CsNpH2Br8 in P-1, no. 2
functional: ML-r2SCAN+rVV10 shifted to the HSE06 gap
ideal solar cell efficiency for a 0.5 μm thick absorber with direct absorption only: 17 %

ZnAl2O(BO3)2 in R-3c, no. 167
functional: ML-r2SCAN shifted to the HSE06 gap
ideal solar cell efficiency for a 0.5 μm thick absorber with direct absorption only: 0 %

MgSiS3 in C2/m, no. 12
functional: ML-r2SCAN+rVV10 shifted to the HSE06 gap
ideal solar cell efficiency for a 0.5 μm thick absorber with direct absorption only: 0 %

CsNH2SeO3 in I41/acd
functional: ML-r2SCAN shifted to the HSE06 gap
ideal solar cell efficiency for a 0.5 μm thick absorber with direct absorption only: 0 %

Sr2TeTcN4 in P-1, no. 2
functional: ML-r2SCAN shifted to the HSE06 gap
ideal solar cell efficiency for a 0.5 μm thick absorber with direct absorption only: 26 %

Hg3WSe6 in R-3, no. 148
functional: ML-r2SCAN shifted to the HSE06 gap
ideal solar cell efficiency for a 0.5 μm thick absorber with direct absorption only: 24 %

K4YPbF12 in P1
functional: ML-r2SCAN shifted to the HSE06 gap
ideal solar cell efficiency for a 0.5 μm thick absorber with direct absorption only: 2 %

Pb2RbNpI6 in R3, no. 146
functional: ML-r2SCAN+rVV10 shifted to the HSE06 gap
ideal solar cell efficiency for a 0.5 μm thick absorber with direct absorption only: 2 %

MgPa4V3Cu4O21 in P21/m
functional: ML-r2SCAN shifted to the HSE06 gap
ideal solar cell efficiency for a 0.5 μm thick absorber with direct absorption only: 17 %

ScMn2InF10 in Aem2, no. 39
functional: ML-r2SCAN+U shifted to the HSE06 gap
ideal solar cell efficiency for a 0.5 μm thick absorber with direct absorption only: 0 %

SrSF in C2/m, no. 12
functional: ML-r2SCAN shifted to the HSE06 gap
ideal solar cell efficiency for a 0.5 μm thick absorber with direct absorption only: 0 %

C13H10I2N2O in C2/c
functional: ML-r2SCAN+rVV10 shifted to the HSE06 gap
ideal solar cell efficiency for a 0.5 μm thick absorber with direct absorption only: 1 %

YCl2F in R3m, no. 160
functional: ML-r2SCAN+rVV10 shifted to the HSE06 gap
ideal solar cell efficiency for a 0.5 μm thick absorber with direct absorption only: 0 %

ordered MgTe0.5Se0.5 in P3m1, no. 156
functional: ML-r2SCAN+rVV10 shifted to the HSE06 gap
ideal solar cell efficiency for a 0.5 μm thick absorber with direct absorption only: 4 %

SrSc2In3RhS10 in P4/mmm
functional: ML-r2SCAN shifted to the HSE06 gap
ideal solar cell efficiency for a 0.5 μm thick absorber with direct absorption only: 15 %

InBrCl2 in C2/m, no. 12
functional: ML-r2SCAN+rVV10 shifted to the HSE06 gap
ideal solar cell efficiency for a 0.5 μm thick absorber with direct absorption only: 0 %

ordered CaSe0.75S0.25 in P2/c, no. 13
functional: ML-r2SCAN+rVV10 shifted to the HSE06 gap
ideal solar cell efficiency for a 0.5 μm thick absorber with direct absorption only: 0 %

RbGd3Tl3H3Cl10 in P6_3/mmc, no. 194
functional: ML-r2SCAN+rVV10 shifted to the HSE06 gap
ideal solar cell efficiency for a 0.5 μm thick absorber with direct absorption only: 0 %

Cs2Sn3H2Br2O4 in Pna2_1, no. 33
functional: ML-r2SCAN+rVV10 shifted to the HSE06 gap
ideal solar cell efficiency for a 0.5 μm thick absorber with direct absorption only: 2 %

YNpVO6 in P4_2nm, no. 102
functional: ML-r2SCAN shifted to the HSE06 gap
ideal solar cell efficiency for a 0.5 μm thick absorber with direct absorption only: 7 %

Bi2AtI4Br in P-1, no. 2
functional: ML-r2SCAN+rVV10 shifted to the HSE06 gap
ideal solar cell efficiency for a 0.5 μm thick absorber with direct absorption only: 9 %

CsTl3Ge2As2Br14 in Cm, no. 8
functional: ML-r2SCAN+rVV10 shifted to the HSE06 gap
ideal solar cell efficiency for a 0.5 μm thick absorber with direct absorption only: 11 %

germanium monoselenide (GeSe) in Imm2, no. 44
functional: ML-r2SCAN+rVV10 shifted to the HSE06 gap
ideal solar cell efficiency for a 0.5 μm thick absorber with direct absorption only: 17 %

CrZrNbO6 in P4_2nm, no. 102
functional: ML-r2SCAN+U shifted to the HSE06 gap
ideal solar cell efficiency for a 0.5 μm thick absorber with direct absorption only: 0 %

LiPb2BiCl8 in P2/m, no. 10
functional: ML-r2SCAN shifted to the HSE06 gap with spin–orbit coupling
ideal solar cell efficiency for a 0.5 μm thick absorber with direct absorption only: 4 %

ordered Cs0.5Rb0.5LaIn4I8 in I-4, no. 82
functional: ML-r2SCAN+rVV10 shifted to the HSE06 gap
ideal solar cell efficiency for a 0.5 μm thick absorber with direct absorption only: 7 %

Cs2AuNp3Se8 in P1, no. 1
functional: ML-r2SCAN+rVV10 shifted to the HSE06 gap
ideal solar cell efficiency for a 0.5 μm thick absorber with direct absorption only: 27 %

Sr6Sc4Ge2Te3Se25 in P-1
functional: ML-r2SCAN+rVV10 shifted to the HSE06 gap
ideal solar cell efficiency for a 0.5 μm thick absorber with direct absorption only: 23 %

AsH4I in P4/nmm, no. 129
functional: ML-r2SCAN+rVV10 shifted to the HSE06 gap
ideal solar cell efficiency for a 0.5 μm thick absorber with direct absorption only: 0 %

CsIn5S8 in Cm
functional: ML-r2SCAN shifted to the HSE06 gap
ideal solar cell efficiency for a 0.5 μm thick absorber with direct absorption only: 9 %

Ag2BeSiO4 in Pca21
functional: ML-r2SCAN shifted to the HSE06 gap
ideal solar cell efficiency for a 0.5 μm thick absorber with direct absorption only: 3 %

Na2Pb3Se4 in C2/m, no. 12
functional: ML-r2SCAN shifted to the HSE06 gap with spin–orbit coupling
ideal solar cell efficiency for a 0.5 μm thick absorber with direct absorption only: 25 %